AgAs<sub>2</sub>Ga<sub>3</sub>Se<sub>2</sub> (space group P-4m2, no. 115) | ML-DFT (r2SCAN) | static dielectric constant κ 13
Ba4Mg(SiP2)4F2 (space group P21/c) | ML-DFT (r2SCAN) | static dielectric constant κ 14
Ba5Sb5O14 (space group P-3m1) | ML-r2SCAN+U | estimated band gap 0.0 eV
In2TiO5 (space group Pnma), (101) surface, from the bulk band edges | ML-hybrid DFT (HSE06) | valence band maximum below the vacuum level 7.8 eV
GaLi<sub>3</sub>Te<sub>3</sub> (space group Cmce, no. 64) | ML-r2SCAN+rVV10 | shear modulus μ 11 GPa
C<sub>2</sub>LiTaTe<sub>2</sub>TiZr(10-17) (space group R-3m, no. 166) | an ML model of the study of adsorption in HSE06 (starting from r2SCAN's structures) | HSE06 adsorption energy of H -0.4 eV
CaCr2Si2SnP6 (space group I-4) | ML-r2SCANh | static dielectric constant κ 23
Hf<sub>4</sub>N<sub>6</sub>Sr (space group Cmcm, no. 63), neutral missing N atom (VN), N-rich | ML-DFT (r2SCAN) | formation enthalpy 2.9 eV
HfS<sub>4</sub>Te (space group P2/m, no. 10) | ML-DFT (r2SCAN) (remark: without LO-TO splitting) | highest optical phonon frequency at Γ 325 cm-1
Mo<sub>2</sub>O<sub>20</sub>W<sub>3</sub>Y<sub>3</sub> (space group C2/c, no. 15) | ML-r2SCAN+U | incompressibility 59 GPa
double perovskite Ba<sub>2</sub>InNbO<sub>6</sub>, Cu replacing Ba (CuBa) | ML-r2SCAN with HSE06 band edges (remark: further charges may be stable) | (1+/0) thermodynamic transition level above the valence band edge 1.1 eV
GaSb<sub>5</sub>Ta<sub>5</sub>V<sub>4</sub> (space group P4<sub>2</sub>/mmc, no. 131) | ML-DFT (r2SCAN) | plasma frequency ω<sub>p</sub> 2.2 eV